Surrogate-model predictions

According to estimated HSE06, B at a site normally held by Si adjacent to substitutional Ge on the Si site in 3C-SiC (space group F-43m) has an energy lowering upon pairing, B_Si(0) + Ge_Si(0) → B_Si–Ge_Si(0) of 0 eV.

At the surrogate HSE06 level, a complex of a P_O substitution and an extra, interstitial Cu atom in polar orthorhombic HfO2 shows a binding energy of the neutral pair of 3.66 eV.